Learned estimates of DFT results for possibly hypothetical materials (not simulated directly):

Mg3AuGa3 in C2/m, monoclinic / ML-r2SCAN / interband contribution to ε2 at 2 eV 26.1
BaHgSe2 in Pmc21, orthorhombic, point defect Mn(Hg), in the growth limit that most favours this defect / ML-r2SCAN+rVV10 with HSE06 band edges (remark: further charges may be stable) / defect formation energy of the +2 charge state for EF at the valence band edge -0.20 eV